TlCoHgTe2 (C2/m) by ML-r2SCAN+rVV10 -> ΔH_f -0.09 eV per atom
SnBe7Zn16O24 (Pm, no. 6) by ML-r2SCANh -> ΔH_f -1.98 eV per atom
NaCrBr4 (P21/c) by ML-r2SCAN+rVV10 -> ΔH_f -1.26 eV per atom
Ca4TaC5 (P-42m) by ML-r²SCAN -> ΔH_f -0.13 eV per atom
C14H8MnN8 (Cc, no. 9) by ML-r2SCAN+rVV10 -> ΔH_f 0.10 eV per atom
SnGa2Mg6SeS8 (P-1, no. 2) by ML-optB86b-vdW -> ΔH_f -1.19 eV per atom
ZrMnSe3 (P-1, no. 2) by ML-r2SCAN+rVV10 -> ΔH_f -1.27 eV per atom
Mg6Sr2Ge3 (P-62m, no. 189) by ML-r²SCAN -> ΔH_f -0.36 eV per atom
PaBiTe4 (P2/m, no. 10) by ML-r2SCAN+rVV10 -> ΔH_f -0.64 eV per atom
CsK3Br4 (Cmmm) by ML-r2SCAN+rVV10 -> ΔH_f -1.99 eV per atom
Ga8Zn6PbSe20 (Cmm2, no. 35) by ML-r2SCAN+rVV10 -> ΔH_f -0.69 eV per atom
Mg3SbN4 (P2/c) by ML-r²SCAN -> ΔH_f -0.54 eV per atom